Machine-learning estimates, not calculations

wurtzite GaN (P63mc), Y substituting for Ga paired with an interstitial N atom at nearest-neighbour distance / estimated HSE06 / complex binding energy, Y_Ga(0) + N_i(+1) → Y_Ga–N_i(+1): 0.03 eV
zinc-blende GaAs (F-43m), complex of Fe at a Ga site and interstitial Fe / ML-HSE06 / binding energy at E_F = the valence band's top: 0.46 eV
cubic In2O3, single Ta atom replacing In in the first coordination shell of La substituting for In / ML-HSE06 / complex binding energy for total charge +2: 0.18 eV
zinc-blende InP, Ga_In-La_In complex / ML-estimated HSE06 / stabilization energy of the pair in Ga_In(0) + La_In(0) → Ga_In–La_In(0): 0.09 eV